Task: estimate the ML-DFT-r2SCAN result for one zirconium and one silver atom with their lattice sites swapped in AgCuZr (space group P-6m2, No. 187) (charge: 0).
Answer: swap energy ΔE_swap for two nearby atoms 1.20 eV

Q: What does ML-DFT-r2SCAN give for Rh and Fe on each other's sites in Fe3RhSb8 (space group P2/m) (charge: 0)?
A: The swap energy ΔE_swap for two nearby atoms is 0.28 eV.

Task: estimate the ML-DFT-r2SCAN result for one iridium and one manganese atom with their lattice sites swapped in Ir8Mn (space group I4/mmm, No. 139) (charge: 0).
Answer: swap energy ΔE_swap for two nearby atoms 0.12 eV

Task: estimate the ML-DFT-r2SCAN result for one rhodium and one vanadium atom with their lattice sites swapped in CRhV2 (space group P6_3/mmc, No. 194) (charge: 0).
Answer: swap energy ΔE_swap for two nearby atoms 2.06 eV

Task: estimate the ML-DFT-r2SCAN result for Ta and Zn on each other's sites in Ta3Zn2O (space group P4132) (charge: 0).
Answer: swap energy ΔE_swap for two nearby atoms 2.36 eV

Q: What does ML-DFT-r2SCAN give for one silver and one gold atom with their lattice sites swapped in Ag6Au3In8La3 (space group P2_1/m, No. 11) (charge: 0)?
A: The swap energy ΔE_swap for two nearby atoms is -0.05 eV.

Q: What does ML-r²SCAN+rVV10 give for one sulfur and one selenium atom with their lattice sites swapped in Bi2SSe2 (space group R-3m, No. 166) (charge: 0)?
A: The swap energy ΔE_swap for two nearby atoms is 0.11 eV.

Q: What does ML-DFT-r2SCAN give for one barium and one strontium atom with their lattice sites swapped in Ba2IrO6Sr (space group C2/m, No. 12) (charge: 0)?
A: The swap energy ΔE_swap for two nearby atoms is 1.49 eV.

Task: estimate the ML-r²SCAN+U result for one vanadium and one antimony atom with their lattice sites swapped in O6SbSr2V (space group C2/m, No. 12) (charge: 0).
Answer: swap energy ΔE_swap for two nearby atoms 0.44 eV

Q: What does ML-DFT-r2SCAN give for Sr and Zn on each other's sites in Sr4MgZn3 (space group Pmm2) (charge: 0)?
A: The swap energy ΔE_swap for two nearby atoms is 1.46 eV.

Q: What does ML-DFT-r2SCAN give for one aluminum and one strontium atom with their lattice sites swapped in Al5Sr (space group P6/mmm, No. 191) (charge: 0)?
A: The swap energy ΔE_swap for two nearby atoms is 2.91 eV.

Q: What does ML-r²SCAN+rVV10 give for one aluminum and one scandium atom with their lattice sites swapped in Al4Sb5Sc (space group P-3c1, No. 165) (charge: 0)?
A: The swap energy ΔE_swap for two nearby atoms is 0.97 eV.

Task: estimate the ML-DFT-r2SCAN result for one gallium and one boron atom with their lattice sites swapped in BBaF2GaO3 (space group P-62c, No. 190) (charge: 0).
Answer: swap energy ΔE_swap for two nearby atoms 2.40 eV

Q: What does ML-DFT-r2SCAN give for C and H on each other's sites in C16H12O10 (space group P-1) (charge: 0)?
A: The swap energy ΔE_swap for two nearby atoms is 1.28 eV.

Task: estimate the ML-DFT-r2SCAN result for one gallium and one aluminum atom with their lattice sites swapped in ordered Al0.25Ga0.75P (space group P-1, No. 2) (charge: 0).
Answer: swap energy ΔE_swap for two nearby atoms -0.06 eV

Q: What does ML-DFT-r2SCAN give for Pt and Se on each other's sites in PtSe (space group P42/mmc) (charge: 0)?
A: The swap energy ΔE_swap for two nearby atoms is 3.05 eV.

Q: What does ML-DFT-r2SCAN give for one arsenic and one vanadium atom with their lattice sites swapped in AsLi2O6V (space group P-1, No. 2) (charge: 0)?
A: The swap energy ΔE_swap for two nearby atoms is 0.92 eV.

Task: estimate the ML-DFT-r2SCAN result for one copper and one aluminum atom with their lattice sites swapped in AlCu3 (space group Cmcm, No. 63) (charge: 0).
Answer: swap energy ΔE_swap for two nearby atoms 0.52 eV

Task: estimate the ML-r²SCAN+rVV10 result for one gallium and one scandium atom with their lattice sites swapped in Ga3Sb4Sc (space group P-43m, No. 215) (charge: 0).
Answer: swap energy ΔE_swap for two nearby atoms 0.06 eV

Task: estimate the ML-DFT-r2SCAN result for one cadmium and one magnesium atom with their lattice sites swapped in CdCuMg30O32 (space group P4/mmm, No. 123) (charge: 0).
Answer: swap energy ΔE_swap for two nearby atoms -0.24 eV

Task: estimate the ML-DFT-r2SCAN result for one gallium and one carbon atom with their lattice sites swapped in CGa2Ho6 (space group P-62m, No. 189) (charge: 0).
Answer: swap energy ΔE_swap for two nearby atoms 1.68 eV

Q: What does ML-r²SCAN+U give for Ni and V on each other's sites in NiV2TeO7 (space group P-1) (charge: 0)?
A: The swap energy ΔE_swap for two nearby atoms is 1.26 eV.

Q: What does ML-DFT-r2SCAN give for H and Cl on each other's sites in C9H8ClNO3 (space group P-1) (charge: 0)?
A: The swap energy ΔE_swap for two nearby atoms is 1.50 eV.

Q: What does ML-DFT-r2SCAN give for La and Ge on each other's sites in La4NiGe2 (space group P21/m) (charge: 0)?
A: The swap energy ΔE_swap for two nearby atoms is 2.98 eV.

Q: What does ML-r²SCAN+U give for one magnesium and one nickel atom with their lattice sites swapped in F6MgNiSr (space group P-31c, No. 163) (charge: 0)?
A: The swap energy ΔE_swap for two nearby atoms is -0.09 eV.

Task: estimate the ML-DFT-r2SCAN result for one carbon and one nitrogen atom with their lattice sites swapped in C3Cr4N (space group Pm-3m, No. 221) (charge: 0).
Answer: swap energy ΔE_swap for two nearby atoms -0.21 eV

Task: estimate the ML-DFT-r2SCAN result for one copper and one titanium atom with their lattice sites swapped in CuRu4Ti5 (space group P4/mmm, No. 123) (charge: 0).
Answer: swap energy ΔE_swap for two nearby atoms 1.17 eV

Task: estimate the ML-r²SCAN+rVV10 result for one tin and one sulfur atom with their lattice sites swapped in Cu2S5Sn2Zr (space group C2/m, No. 12) (charge: 0).
Answer: swap energy ΔE_swap for two nearby atoms 3.09 eV

Q: What does ML-r²SCAN+rVV10 give for one hydrogen and one nitrogen atom with their lattice sites swapped in C26H32N2O8 (space group P-1, No. 2) (charge: 0)?
A: The swap energy ΔE_swap for two nearby atoms is 1.24 eV.

Task: estimate the ML-r²SCAN+rVV10 result for one gallium and one arsenic atom with their lattice sites swapped in ordered GaAs0.5P0.5 (space group I-42d, No. 122) (charge: 0).
Answer: swap energy ΔE_swap for two nearby atoms 2.18 eV

Q: What does ML-DFT-r2SCAN give for one phosphorus and one titanium atom with their lattice sites swapped in N2PSiTi4 (space group P4mm, No. 99) (charge: 0)?
A: The swap energy ΔE_swap for two nearby atoms is 5.04 eV.

Task: estimate the ML-DFT-r2SCAN result for Co and Se on each other's sites in Co3Se2S2 (space group R-3m) (charge: 0).
Answer: swap energy ΔE_swap for two nearby atoms 4.45 eV